At the ML-HSE06 + SOC level, the InAs/Al₀.₁₂₅Ga₀.₈₇₅As₀.₈₁₂₅P₀.₁₈₇₅ heterojunction on GaSb(001) (remark: this method failed a lab check) shows a valence band offset of the first layer with respect to the second layer of -0.24 eV.